These calculated values have been blurred a little, so none is exact

Compound, Symmetry, System, Method, Remark, Result
wurtzite GaN, -, nearest-neighbour configuration of the V_N defect and the H_i defect, approximate HSE06, -, "binding energy, neutral complex from neutral partners 1.97 eV"
HfSiO4, I41/amd, vacancy left by a missing O atom directly beside the N-on-O substitution, approximate HSE06, -, neutral binding energy 1.11 eV
3C-SiC, -, Al on Si's site next to interstitial H, approximate HSE06, Al_Si(0) may not be converged, neutral binding energy 3.51 eV
zinc-blende InP, -, nearest-neighbor pair of a vacant P site and Be on the In site, approximate HSE06, -, binding energy of the neutral pair 2.32 eV
monoclinic HfO2, P21/c, In occupying one Hf site immediately neighbouring Ba occupying one Hf site, approximate HSE06, the host may rearrange around Ba_Hf–In_Hf(0); the host may rearrange around Ba_Hf(+1); a lower state of Ba_Hf(+1) may be missing, pair binding energy (Ba_Hf(+1) + In_Hf(-1) → Ba_Hf–In_Hf(0)) 1.12 eV
WSe2, P63/mmc, "interstitial Mn with charge +2, bulk 2H, unpaired electrons: 5", approximate r2SCAN, -, long-range migration barrier (within the (0 0 1) plane) 0.46 eV
InGaAs2, P-4m2, "W on interstitial sites, q = +2, ordered zinc-blende, unpaired electrons: 2", approximate r2SCAN, "The search reached its limit of time before it had tried every likely hop, so a lower path is likelier than usual; If the spin changes on the way, to 4 unpaired electrons, the barrier in HSE06 could be as low as 0.90 eV", migration barrier (within the (0 0 1) plane) 0.71 eV
wurtzite AlN, P63mc, Ga on the Al site next to Y replacing an Al atom, approximate HSE06, at or just beyond a band edge in HSE06, transition level above valence band (0/-1) 5.82 eV